At the ML-r2SCAN with HSE06 band edges level, interstitial Sr in Sr(HF2)2 (Fddd) (in the growth that favours it most) (remark: further charges may be stable) shows a defect formation energy of the +2 charge state for EF at the valence band edge of -5.71 eV.

According to ML-r2SCAN with HSE06 band edges, the point defect Se_B in CaB2Se4 (Fddd, orthorhombic) (in the growth limit that most favours this defect) (remark: further charges may be stable) has a defect formation energy of the +2 charge state for EF at the valence band edge of 1.03 eV.

According to ML-r2SCAN+rVV10 with HSE06 band edges, the point defect As_I in Ca3AsI3 (Pm-3m, cubic) (in the growth limit that most favours this defect) (remark: further charges may be stable) has a defect formation energy of the +2 charge state for EF at the valence band edge of 1.79 eV.

At the ML-r2SCAN+rVV10 with HSE06 band edges level, the point defect O_i in As2O5 (Pnma, orthorhombic) (in the growth limit that most favours this defect) (remark: further charges may be stable) shows a defect formation energy of the +2 charge state for EF at the valence band edge of 1.04 eV.

According to ML-r2SCAN+rVV10 with HSE06 band edges, the point defect V_Se in Sr4Cd3InAgSe9 (P2_1/c, monoclinic) (in the growth limit that most favours this defect) (remark: further charges may be stable) has a defect formation energy of the +2 charge state for EF at the valence band edge of 0.05 eV.

According to ML-r2SCAN with HSE06 band edges, the point defect O_i in Sc3InO6 (Cmc2_1, orthorhombic) (in the growth limit that most favours this defect) (remark: further charges may be stable) has a defect formation energy of the +2 charge state for EF at the valence band edge of 0.76 eV.

According to ML-r2SCAN with HSE06 band edges, the point defect V_La in LaOF (P4/nmm, tetragonal) (in the growth limit that most favours this defect) (remark: further charges may be stable) has a defect formation energy of the +2 charge state for EF at the valence band edge of 2.92 eV.

At the ML-r2SCAN with HSE06 band edges level, the point defect V_Sb in Tb3SbO3 (C2/m, monoclinic) (in the growth limit that most favours this defect) (remark: further charges may be stable) shows a defect formation energy of the +2 charge state for EF at the valence band edge of 0.38 eV.

At the ML-r2SCAN+rVV10 with HSE06 band edges level, the point defect S_Zn in ZnCd3S4 (P-43m, cubic) (in the growth limit that most favours this defect) (remark: further charges may be stable) shows a defect formation energy of the +2 charge state for EF at the valence band edge of 1.27 eV.

At the ML-r2SCAN+rVV10 with HSE06 band edges level, the point defect V_Sc in Sc2SnS5 (C2/m, monoclinic) (in the growth limit that most favours this defect) (remark: further charges may be stable) shows a defect formation energy of the +2 charge state for EF at the valence band edge of 0.81 eV.

At the ML-r2SCAN with HSE06 band edges level, the point defect N_Ca in BaCaReN3 (P6_3/mmc, hexagonal) (in the growth limit that most favours this defect) (remark: further charges may be stable) shows a defect formation energy of the +2 charge state for EF at the valence band edge of 3.67 eV.

At the ML-r2SCAN with HSE06 band edges level, the point defect N_O in CsS2AtO8 (C2/m, monoclinic) (in the growth limit that most favours this defect) (remark: further charges may be stable) shows a defect formation energy of the +2 charge state for EF at the valence band edge of 2.70 eV.